A fitted model's guesses for materials that may not exist (not simulated directly)

| Crystal | Space group | System | Theory | Remark | Result |
|---|---|---|---|---|---|
| PtSi | Imma | (112) surface | ML-r2SCAN | - | surface energy 1.16 J/m² |
| trigonal CaRe9AgGe4 | No. 164 | - | ML-r2SCAN, quasi-harmonic to first order | - | mean linear thermal expansion at 300 K by r2SCAN 7.1 10⁻⁶/K |
| Imma BaAg2(011) on C2/m As2Te3(001) | - | - | ML-r2SCAN+rVV10 with HSE06 band edges | this method failed a lab check | electron barrier 0.09 eV |
| amorphous 86P2O5-14Lu2O3 (mol%) | - | - | ML-r2SCAN with HSE06's shift | a learned potential made the glass; this method failed a lab check | estimated Tauc gap 7.34 eV |
| trigonal Cs14Sr7VSb15 | No. 164 | at 300 K | ML-r2SCAN+rVV10 | - | isotopically pure lattice thermal conductivity 0.45 W/(m K) |
| Cu2PtAl | F-43m | neutral Pt vacancy, Pt-rich | ML-r2SCAN | - | defect formation energy 1.89 eV |
| hexagonal Li2Mn4CuTeP4 | No. 186 | - | ML-r2SCAN | - | estimated band gap 0.00 eV |
| cubic TiW(100) [bcc (100)]/cubic gallium(100) stack | - | - | ML-r2SCAN+rVV10 | this method failed a lab check | work of separation 3.57 J/m² |
| amorphous Zn58Co27Hf15 oxide | - | - | ML-r2SCAN | a learned potential made the glass | static dielectric constant 14.9 |
| monoclinic SrCF6·2H2O | No. 12 | - | ML-HSE06 | - | estimated band gap 8.61 eV |
| hexagonal NaCaP | No. 189 | cerium substituting for sodium | ML-r2SCAN with HSE06 band edges | further charges may be stable | transition level above valence band (0/-1) 1.93 eV |
| monoclinic Ca2Cu2US5 | No. 12 | temperature: 300 | ML-r2SCAN | - | mean lattice thermal conductivity with one isotope of each element at 300 K by the Boltzmann equation in r2SCAN 2.04 W/(m K) |